Machine-learning estimates for materials that may not exist.

Formula, Symmetry, Theory, Remark, Result
Na₈S₁₂Th₃Zr(120) surface, C2, ML-r2SCAN, -, surface energy 0.5 J/m2
double-layer NaW₂O₂I₆, -, ML-r²SCAN+rVV10, this method failed a lab check, work of separation 0.25 J/m²
F₄₄MoPa₄Sr₇(111̄) surface, P1, ML-r2SCAN, -, surface energy 0.2 J/m2
amorphous Si64Co22P14 oxide, -, ML-r²SCAN+rVV10, a learned potential made the glass, Young's modulus 61 GPa
a-Si₀.₇₂Al₀.₂₈O₁.₀₉N₀.₅₁, -, an ML model of a learned potential, -, density 2.7 g/cm³
Co₈Fe₅Ir₅Ni₂, I4/mmm, ML-r2SCAN, -, estimated band gap 0.0 eV
ScRu on GaN(000-1), -, ML-r2SCAN, -, interface energy 0.8 J/m²
NbRhGa, P-6m2, ML-r2SCAN, -, plasma frequency 5.7 eV